# Approximate values from a learned model for possibly hypothetical materials

According to ML-r2SCAN+U and HSE06, Ba3V4(PO4)6 (P21) has an electronic permittivity of 3.01. At the ML-r2SCAN+rVV10 level, Ca4As2BrCl (P2/m) shows a hole mass of 1.21 m_e. At the ML-r2SCAN+rVV10 level, Y2Si3O3N4(001) surface (P21) shows an ionization energy of 5.44 eV. According to ML-DFT (r2SCAN), the (010) surface of LuScNb4AgRh (Cmcm) has a work function of 3.42 eV. According to ML-r2SCAN+rVV10, the V(110)/1L-MoSSe (Se side down) contact has a unrelaxed work of separation of 1.84 J/m². At the ML-DFT (r2SCAN) level, the Ta-V-Ru compound TaV3Ru4 (R-3m) shows an estimated band gap of 0.00 eV. According to ML-DFT (r2SCAN), K2C2O4·H2O (C2/c) has an electronic permittivity by r2SCAN of 2.23. At the ML-r2SCAN+rVV10 with HSE06 band edges level, NbGa3(112) (I4/mmm)/AlSb(111)A (F-43m), fit 2 (remark: this method failed a lab check) shows an electron barrier of 0.97 eV. According to ML-DFT (r2SCAN), CaFe2Zn2B (P4/mmm) has a shear modulus of 59 GPa. At the ML-DFT (r2SCAN) level, BeIn2GeAs4(211) surface (I-42m) shows a surface energy of 0.74 J/m2. According to ML-PBEsol + spin-orbit coupling, BiPtI (P4/nmm) has a phonon-limited resistivity at 300 K of 61 μΩ cm. At the ML-DFT (r2SCAN) level, a neutral Vac_O center in monoclinic CaGa2O4 (under oxygen-rich conditions) shows a defect formation energy of 4.15 eV. According to an ML model of a dielectric-dependent hybrid + spin-orbit coupling, the β-Ga0.5Al1.5O3/β-Ga1.75In0.25O3 interface (substrate: β-AlIn0.5Ga0.5O3(001)) (remark: this method failed a lab check) has an electron barrier from the first layer into the second of -1.37 eV. According to ML-r2SCAN+rVV10, LaBi(100) (Fm-3m)/GeTe(100) (Fm-3m) (remark: this method failed a lab check) has a work of separation of 0.77 J/m². According to ML-HSE06 + spin-orbit coupling, In0.125Al0.4375Ga0.4375N/Al0.9375Ga0.0625N on GaN(10−10) (remark: this method failed a lab check) has a hole barrier from the first layer into the second of 0.39 eV. According to ML-r2SCAN+rVV10, a bilayer of MnAs2S4 (remark: this method failed a lab check) has a work of separation of 0.299 J/m². According to ML-r2SCAN+rVV10, K4CaAs2Se6 (C2) has a mean electron mass of 0.98 m_e. According to ML-r2SCAN+rVV10 with HSE06 band edges, Ca(111) (Fm-3m)/ZnS(100) (F-43m) (remark: this method failed a lab check) has an electron barrier of 1.11 eV. At the ML-DFT (r2SCAN) level, a dilute Mn impurity in Mo (Im-3m) shows a heat of solution from its element of 0.24 eV. According to ML-r2SCAN+rVV10 with HSE06 band edges, PdSi(011) (Pnma)/La2GeI2(0001) (R-3m) (remark: this method failed a lab check) has an electron barrier of 0.01 eV. At the ML-DFT (r2SCAN) level, Mg16Zn16OSe31 (Cmm2) shows a shear modulus of 22.8 GPa. At the ML-DFT (r2SCAN) level, amorphous Zr55Li23Nb10Si12 alloy (remark: a learned potential made the glass) shows a density of 5.46 g/cm³. At the ML-DFT (r2SCAN) level, barium neodymium manganese germanide (BaNdMnGe3) (Cmme) shows an energy of formation of -0.66 eV/atom. According to ML-r2SCAN+rVV10 with HSE06 band edges, GeO2(110) (P42/mnm) with a SnSe(010) (Cmcm) overlayer has a valence offset (film less substrate) of 3.75 eV.